Q: What does ML-r2SCAN give for Fe<sub>34</sub>Al<sub>9</sub>Ti<sub>3</sub> in P4/mmm?
A: The B<sub>0</sub> is 148 GPa.

Task: estimate the ML-r²SCAN+rVV10 result for PtCu<sub>5</sub>S in P2/m.
Answer: B<sub>0</sub> 136 GPa

Q: What does ML-r2SCAN give for LaSi<sub>23</sub> in Pm-3n?
A: The B<sub>0</sub> is 88 GPa.

Q: What does ML-r2SCAN give for GaBi<sub>2</sub>Ag<sub>3</sub> in Pmmm?
A: The B<sub>0</sub> is 66 GPa.

Task: estimate the ML-LDA result for SnTi<sub>4</sub>ON<sub>2</sub> in P-6m2.
Answer: B<sub>0</sub> 213 GPa

Q: What does ML-r2SCAN give for W<sub>3</sub>TiSi<sub>8</sub> in P4/mmm?
A: The B<sub>0</sub> is 210 GPa.

Task: estimate the ML-r2SCAN result for SnZnKRb in P2<sub>1</sub>/m.
Answer: B<sub>0</sub> 14 GPa

Task: estimate the ML-r2SCAN result for AlGa<sub>2</sub>La<sub>3</sub> in P4/mmm.
Answer: B<sub>0</sub> 54 GPa

Q: What does ML-r2SCAN give for GaCu<sub>4</sub>Ni<sub>4</sub> in I4/mmm?
A: The B<sub>0</sub> is 185 GPa.

Task: estimate the ML-r2SCAN result for Ti<sub>20</sub>Hf<sub>3</sub>Ge<sub>6</sub>As<sub>8</sub> in Pm.
Answer: B<sub>0</sub> 142 GPa

Q: What does ML-r2SCAN give for AlGd<sub>2</sub>Te<sub>2</sub>Cl<sub>5</sub> in C2/m?
A: The B<sub>0</sub> is 14 GPa.

Task: estimate the ML-r2SCAN result for Pd<sub>3</sub>Ga<sub>9</sub>La<sub>4</sub>Sr<sub>2</sub> in P-1.
Answer: B<sub>0</sub> 64 GPa